Estimated by a model fitted to DFT

Compound & Method & Remark & Work of separation [J/m²] \\
\hline
TaTe$_2$(20-1)/Re(0001) stack & surrogate r2SCAN+rVV10 & - & 1.6 \\
Cmce P(010) on Pn-3m SiC2N4(110) & surrogate r2SCAN+rVV10 & - & 0.15 \\
Pm-3m Pd3Sn(110) on Pnnm CrB4(101) & surrogate r2SCAN+rVV10 & - & 3.18 \\
BaMoO$_3$(111)/TmIn$_3$(111) stack & surrogate r2SCAN+rVV10 & - & 2.32 \\
Pt$_3$Te$_4$(0001)/Pd$_7$Se$_4$(010) stack & surrogate r2SCAN+rVV10 & - & 1.25 \\
Nb$_4$AlC$_3$(0001)/MoP(10-11) stack & surrogate r2SCAN+rVV10 & - & 4.4 \\
SrF$_2$(111)–Li(110) interface & surrogate r2SCAN+rVV10 & this method failed a lab check: a work of adhesion's change between two substrates & 0.52 \\
P4/nmm ZrS(001) on Pm-3m FeNi3(111) & surrogate r2SCAN+rVV10 & - & 1.87 \\
Hf$_3$Si$_2$(111)/AgAlS$_2$(110) stack & surrogate r2SCAN+rVV10 & this method failed a lab check: work of separation & 2.25 \\
TiSe$_2$(0001)/Ta$_2$C(0001) stack & surrogate r2SCAN+rVV10 & - & 2.35 \\
W$_2$C(111)–Re(0001) interface & surrogate r2SCAN+rVV10 & this method has passed no lab check, and failed one on pairs that react & 4.44 \\
Th(111)/Cs$_2$GeF$_6$(110) stack & surrogate r2SCAN+rVV10 & this method failed a lab check: work of separation & 0.61 \\
BaMoO$_4$(001)/LaCuO$_2$(01-12) stack & surrogate r2SCAN+rVV10 & - & 0.67 \\
Sc$_2$C(0001)/MgPd(111) stack & surrogate r2SCAN+rVV10 & - & 2.9 \\
HfSi$_2$(010)/PdGe(011) stack & surrogate r2SCAN+rVV10 & - & 2.79 \\
VTc(110)/Mg(10-11) stack & surrogate r2SCAN+rVV10 & - & 2.75 \\
P-6m2 TaN(10-11) on Pnma K2SO4(001) & surrogate r2SCAN+rVV10 & this method failed a lab check: work of separation & 0.87 \\
Ni$_3$Sn$_4$(100)/Au(100) stack & surrogate r2SCAN+rVV10 & - & 2.5 \\
P6/mmm YSi2(11-20) on Pm-3m LaSn3(111) & surrogate r2SCAN+rVV10 & - & 1.27 \\
Cmcm ZrSi2(010) on Pnma LaBO3(101) & surrogate r2SCAN+rVV10 & this method failed a lab check: work of separation & 1.43 \\
Ta$_5$B$_6$(010)/Ti$_5$Si$_3$(10-11) stack & surrogate r2SCAN+rVV10 & - & 4.77 \\
P4/mbm Nb3Si2(100) on I4/mmm Sr4As2O(001) & surrogate r2SCAN+rVV10 & this method failed a lab check: work of separation & 1.82 \\
MoP(0001)/Nb$_2$O$_5$(100) stack & surrogate r2SCAN+rVV10 & this method failed a lab check: work of separation & 2.58 \\
TmAu(100)/Nb$_3$Au(110) stack & surrogate r2SCAN+rVV10 & - & 3.7 \\